ML estimates for materials that may not exist.

Task: estimate the ML-r2SCAN with HSE06 band edges result for a silicon interstitial in O8 P2 Si1 Sr1 (C2/m, No. 12) (under the most favorable growth conditions for the defect) (remark: further charges may be stable).
Answer: formation energy with Fermi level in mid gap 6.67 eV

Q: What does ML-r2SCAN+rVV10 give for bilayer TiTeSe (remark: this method failed a lab check)?
A: The work of separation is 0.331 J/m².

Task: estimate the ML-r2SCAN+rVV10 with HSE06 band edges result for MnAl(101)/RuS2(100) (remark: this method failed a lab check).
Answer: electron barrier 0.12 eV

Q: What does ML-DFT-r2SCAN give for As1 B3 Mo6 S12 Se3 (P2, No. 3)?
A: The shear modulus is 27.0 GPa.